These calculated values have been blurred a little, so none is exact.

The predicted migration barrier along [0 0 1] for Mg$_\text{i}$ diffusion in rutile TiO$_2$ (+2 charge state), using approximate DFT-HSE06, is about 0.83 eV.
Question: For Ge$_\text{i}$ diffusion in hexagonal La$_2$O$_3$ (+4 charge state) (remark: The lowest form's or the saddle's largest moves, in the smaller cell and then in HSE06, add up to over 0.8 Å, so HSE06's value is less sure), what is the migration energy in the (0 0 1) plane in approximate DFT-HSE06? Answer: about 1.59 eV.
At the approximate DFT-HSE06 level, the migration barrier along [1 0 0] for Pd migration by the interstitial mechanism in HfZrO4 (Pc, ordered ferroelectric, charge +2) is about 2.26 eV.
If approximate DFT-HSE06 is used for F$_\text{i}$ diffusion in 4H-SiC (-1 charge state), the resulting migration energy in the (0 0 1) plane is about 2.50 eV.
For Cr$_\text{i}$ diffusion in rock-salt MgO (+1 charge state, unpaired electrons: 5), the E$_{mig}$ for 3D diffusion at the approximate DFT-r2SCAN level of theory is 0.11 eV.
Density functional theory with approximate DFT-r2SCAN puts the E$_{mig}$ for 3D diffusion for Fe$_\text{i}$ diffusion in zinc-blende ZnTe (+1 charge state, unpaired electrons: 3) (remark: The search reached its limit of time before it had tried every likely hop, so a lower path is likelier than usual) at about 0.45 eV.
If you need the E$_{mig}$ for 3D diffusion for Ga$_\text{i}$ diffusion in zinc-blende InP (+3 charge state), approximate DFT-HSE06 gives 1.63 eV.
The approximate DFT-HSE06 value of the E$_{mig}$ for 3D diffusion for S migration by the interstitial mechanism in ZnSe (F-43m, zinc-blende, charge 0) is about 1.2 eV.
Applied to In migration by the vacancy mechanism in Ag (Fm-3m, fcc, on Ag's site, paired with a vacancy of Ag), approximate DFT-r2SCAN gives the E$_{mig}$ for 3D diffusion as 0.91 eV.
